ML-r²SCAN gives Sc8Zn2SnPd2Au (P2/c) a highest plasma frequency of 2.23 eV.